Estimated by a model fitted to DFT

ML-predicted hybrid DFT (HSE06) predicts that Ga on C's site next to a vacancy of Si in 4H-SiC [P63mc] (remark: shallow levels aren't counted) has a transition level above valence band (-2/-3) of 2.91 eV. ML-hybrid DFT (HSE06) predicts that Na at the Ga position complexed with P at the Sb position (NaGa–PSb) in zinc-blende GaSb [F$\bar{4}$3m] has a binding energy (positive if they attract) (between neutral defects) of 0.54 eV. ML-hybrid DFT (HSE06) gives N migration by the interstitial mechanism in In2O3 [Ia-3] (bixbyite, charge +5) a migration barrier of 1.56 eV. estimated hybrid DFT (HSE06) predicts that Mo at the Al position complexed with Ti at the Al position (MoAl–TiAl) in rhombohedral LaAlO$_3$ [R$\bar{3}$c] (remark: shallow levels aren't counted) has a transition level above valence band (+2/+1) of 3.81 eV. ML-hybrid DFT (HSE06) gives Al on Si's site next to a vacancy of Hf in HfSiO4 [I41/amd] (remark: shallow levels aren't counted) a transition level above valence band (-1/-3) of 2.05 eV. ML-estimated hybrid DFT (HSE06) predicts that As at the Hf position complexed with the Cu interstitial (As$_{Hf}$–Cu$_{i}$) in ordered Hf$_{0.5}$Zr$_{0.5}$O$_2$ [Pc] (alloy in an ordered configuration) (remark: shallow levels aren't counted) has a transition level above valence band (+2/0) of 3.19 eV. ML-predicted hybrid DFT (HSE06) predicts that Li at the Ga position complexed with the Co interstitial (Li$_{Ga}$–Co$_{i}$) in zinc-blende GaAs [F$\bar{4}$3m] has a binding energy (positive if they attract) (Fermi level at the valence band's top) of 0.72 eV. ML-predicted hybrid DFT (HSE06) predicts that Ga at the Al position complexed with Mo at the Al position (GaAl–MoAl) in α-Al$_2$O$_3$ has a binding energy (positive if they attract) (between neutral defects) of 0.02 eV. ML-estimated hybrid DFT (HSE06) predicts that Sc on In's site next to interstitial Be in CuAu-I ordered InGaAs2 [P-4m2] (an ordered alloy) has a binding energy (positive if they attract) (Fermi level at the valence band's top) of 0.09 eV. estimated hybrid DFT (HSE06) gives Ti at the Ca position complexed with the Co interstitial (Ti$_{Ca}$–Co$_{i}$) in alpha-CaF$_2$ (remark: shallow levels aren't counted) a transition level above valence band (+3/+2) of 3.82 eV. ML-estimated hybrid DFT (HSE06) predicts that B at the Zr position complexed with La at the Zr position (BZr–LaZr) in baddeleyite (ZrO$_2$) (remark: shallow levels aren't counted) has a transition level above valence band (-1/-2) of 1.54 eV. surrogate hybrid DFT (HSE06) predicts that the C interstitial complexed with the F interstitial (C$_{i}$–F$_{i}$) in diamond-cubic Ge [Fd$\bar{3}$m] has a binding energy (positive if they attract) (C_i(+1) + F_i(-1) → C_i–F_i(0)) of 1.26 eV. surrogate hybrid DFT (HSE06) predicts that Sn at the In position complexed with W at the In position (SnIn–WIn) in cubic InP [F$\bar{4}$3m] has a binding energy (positive if they attract) (Sn_In(+1) + W_In(+2) → Sn_In–W_In(+3)) of -0.54 eV. surrogate hybrid DFT (HSE06) gives Al at the Si position complexed with W at the Si position (AlSi–WSi) in zircon (ZrSiO$_4$) a binding energy (positive if they attract) (Fermi level at the valence band's top) of -0.08 eV. surrogate hybrid DFT (HSE06) gives Sb on Ga's site next to a vacancy of N in wurtzite GaN [P63mc] (remark: shallow levels aren't counted) a transition level above valence band (+3/+2) of 1.58 eV. ML-predicted hybrid DFT (HSE06) predicts that P at the Sn position complexed with the Cl interstitial (P$_{Sn}$–Cl$_{i}$) in tetragonal rutile SnO$_2$ (remark: shallow levels aren't counted) has a transition level above valence band (+3/+2) of 0.12 eV. estimated hybrid DFT (HSE06) predicts that diffusion of the Mn$_{Ga}$-V$_{Ga}$ complex in Ga$_2$O$_3$ [C2/m] (β-phase, charge state -2) has a migration barrier of 2.51 eV. ML-hybrid DFT (HSE06) predicts that Al at the Sr position complexed with Re at the Ti position (AlSr–ReTi) in tetragonal SrTiO$_3$ [I4/mcm] has a binding energy (positive if they attract) (Fermi level at mid-gap) of 0.2 eV. surrogate hybrid DFT (HSE06) gives W at the B position complexed with the H interstitial (W$_{B}$–H$_{i}$) in BN [F$\bar{4}$3m] (remark: shallow levels aren't counted) a transition level below conduction band (+4/+2) of 4.94 eV. ML-estimated hybrid DFT (HSE06) gives Hf at the Al position complexed with the N interstitial (Hf$_{Al}$–N$_{i}$) in zinc-blende AlAs [F$\bar{4}$3m] a binding energy (positive if they attract) (between neutral defects) of 2.05 eV. surrogate hybrid DFT (HSE06) gives Fe on Hf's site next to Na on Hf's site in HfO2 [Pca21] a binding energy (positive if they attract) (Fe_Hf(+1) + Na_Hf(0) → Fe_Hf–Na_Hf(+1)) of 0.57 eV. ML-estimated hybrid DFT (HSE06) predicts that Sn at the Al position complexed with Zr at the Al position (SnAl–ZrAl) in w-AlN has a binding energy (positive if they attract) (Sn_Al(-1) + Zr_Al(0) → Sn_Al–Zr_Al(-1)) of 1.15 eV. ML-predicted hybrid DFT (HSE06) predicts that As at the O position complexed with a Si vacancy (AsO–VSi) in low quartz (SiO$_2$) has a binding energy (positive if they attract) (Fermi level at the conduction band's bottom) of -0.23 eV. surrogate hybrid DFT (HSE06) predicts that Ga on Ti's site next to W on Ti's site in anatase TiO2 [I41/amd] has a binding energy (positive if they attract) (Ga_Ti(-1) + W_Ti(+2) → Ga_Ti–W_Ti(+1)) of 0.33 eV.